Read every value below as a machine-learned estimate of what the stated method would give, not as a calculation or measurement. Some random noise has been added.

When P substituting for Si located at the Si(111)/LaGe (relaxed from COD 7222537) boundary (remark: an idealized interface) is treated with surrogate DFT (r2SCAN), the solute segregation energy (energy with the dopant at its preferred interface site less that with it in the semiconductor) is about -1.9 eV.
Next is the S_Si substitutional defect in the interfacial region of amorphous Y₂O₃/Si(001) (remark: an idealized interface; a learned potential made the glass), where surrogate DFT (r2SCAN) puts the segregation energy (dopant energy at the best interface site minus that inside the semiconductor) at -0.55 eV.
The best-site segregation energy for an extra Mn atom between lattice sites at the boundary between Ge(111) and a film of WGe₂ (remark: an idealized interface), according to surrogate DFT (r2SCAN), is -2.2 eV.
Our surrogate DFT (r2SCAN) estimate of the interface segregation energy (lowest-energy interface site minus semiconductor bulk site) for an interstitial Nb atom at the buried interface of Gd₃Si₅-covered SiGe(110) (remark: an idealized interface) is about -2.4 eV.
For the dopant segregation energy (positive if the dopant prefers the semiconductor interior to every interface site) for interstitial C placed at the Sc₃Si₅ (AlB2 type with ordered vacancies)-on-Si(001) interface (remark: an idealized interface), the surrogate DFT (r2SCAN) value is -2.55 eV.
The surrogate DFT (r2SCAN) prediction for the solute segregation energy (energy with the dopant at its preferred interface site less that with it in the semiconductor) of the Ru_i defect in the interfacial region of EuSi₂/Ge(110) (remark: an idealized interface) is -3.8 eV.
